1. amorphous Sb36As18Se46: ML-r2SCAN+rVV10 (remark: a learned potential made the glass) mass density ρ_m 5.21 g cm⁻³
2. Ti8CAs7 (Fm-3m): ML-r2SCAN average linear thermal expansion coefficient at 300 K 10.0 ×10⁻⁶ K⁻¹